A fitted model's guesses (not calculations)

Q: What does ML-r²SCAN shifted to the HSE06 gap give for NaAgCrO4 (space group P31c)?
A: The predicted onset above band gap is 0.06 eV.

Q: What does ML-DFT (r2SCAN) give for Zn2Au7In2 (space group Immm)?
A: The elastic constant (C33) is 143 GPa.

Q: What does ML-DFT (r2SCAN) give for La<sub>12</sub>Ga<sub>4</sub>Fe<sub>3</sub>Ge<sub>3</sub> (space group Pna2<sub>1</sub>)?
A: The permittivity at 633 nm (ε1) is 2.

Task: estimate the ML-r²SCAN+U result for Ni<sub>3</sub>B<sub>7</sub>O<sub>13</sub>Cl (space group R3c).
Answer: magnon bandwidth 4 meV

Task: estimate the ML-HSEsol result for La<sub>2</sub>Zn<sub>2</sub>SbPO<sub>2</sub> (space group P2/m).
Answer: density 6.3 g/cm³

Q: What does ML-revTPSS give for YBi<sub>6</sub>Ga<sub>6</sub> (space group Immm)?
A: The net moment is 0.00 μB per atom.

Task: estimate the ML-r²SCAN+rVV10 result for Ca<sub>9</sub>As<sub>2</sub>S<sub>3</sub>O<sub>3</sub> (space group R32) (T = 300 K).
Answer: median speed (heat carriers) 3.1 km/s

Q: What does ML-r²SCAN+rVV10 give for Sr<sub>2</sub>MgSbAs (space group Cmc2<sub>1</sub>)?
A: The density is 4.3 g/cm³.